Machine-learning estimates, not calculations

L12 NbRh<sub>3</sub> (110) on top of rock-salt TbAs (100) by ML-estimated r²SCAN+rVV10 => ideal work of separation 2.8 J/m²